# Learned estimates of DFT results

According to ML-DFT (r2SCAN), tetragonal In-Sn-Bi-Pd compound InSnBi₄Pd₁₀ (I4/mmm) has a least unscreened plasma energy over polarisations of 2.89 eV.

According to ML-r2SCAN with HSE06 band edges, NiP on GaN(0001) (remark: this method failed a lab check) has a hole barrier of 2.26 eV.